Predictions of a model fitted to DFT for materials that may not exist.

| Crystal | Space group | Theory | Phonon free energy F_ph(1000 K) [meV per atom] |
|---|---|---|---|
| Ga₂Ru | Fddd | ML-r2SCAN meta-GGA | -364 |
| AgAl₂LiTe₄ | I-4 | ML-r2SCAN+rVV10 | -439 |
| FO₄PrS | P2₁/c | ML-r2SCAN meta-GGA | -195 |
| Hf₃O₈Ti | P-43m | ML-r2SCAN meta-GGA | -207 |
| B₂GdO₆Ti | P-1 | ML-r2SCAN+U | -143 |
| Bi₂Ga₂Gd₂O₉ | Pbam | ML-r2SCAN meta-GGA | -265 |
| CaGeO₆Pt | P-31c | ML-r2SCAN meta-GGA | -199 |
| Sr2MgSnS5 | Cmc21 | ML-r2SCAN+rVV10 | -379 |
| Ag₈CdHg₃S₄Si₄Te₁₂ | P2₁/c | ML-r2SCAN+rVV10 | -507 |
| lithium cobalt phosphate | P2₁/c | ML-r2SCAN+U | -162 |
| KCaIrH6 | F-43m | ML-r2SCAN meta-GGA | -60 |
| CaO₉Se₂Te | P2₁ | ML-r2SCAN meta-GGA | -232 |